Neural-network predictions for materials that may not exist (not simulated directly)

compound, space group, case, method, γ_surf [J/m^2]
Nd2Zr3Ti3Ge3C, "I-4m2, tetragonal", (100) slab, ML-r2SCAN meta-GGA, 1.55
YInS3, "Pnma, orthorhombic", (101) slab, ML-r2SCAN meta-GGA, 0.56
Ba2ScHfS6, "Fm-3m, cubic", (110) slab, ML-r2SCAN meta-GGA, 0.54
Lu2SnSe, "R-3m, rhombohedral", (10-17) slab, ML-r2SCAN+rVV10, 0.94
LaPt2Ga2, "I4/mmm, tetragonal", (211) slab, ML-r2SCAN meta-GGA, 1.15
K16SnHg7I8Br24, Cm, (22-1) surface, ML-r2SCAN meta-GGA, 0.10
YCuGa, "P-62m, hexagonal", (10-11) slab, ML-r2SCAN meta-GGA, 1.42
Pb8Sn7PtTe16, "Cm, monoclinic", (021) slab, ML-r2SCAN+rVV10, 0.38
TaNb12Al3, "Pmmm, orthorhombic", (011) slab, ML-r2SCAN meta-GGA, 2.37
Cs8Mg3Hg9Se2S14, "P2_1/c, monoclinic", (010) slab, ML-r2SCAN meta-GGA, 0.21
LiTl2CoF6, Fm-3m, (100) surface, ML-r2SCAN meta-GGA, 0.30
LiCuGe3S7, "P3_1, trigonal", (10-11) slab, ML-r2SCAN meta-GGA, 0.43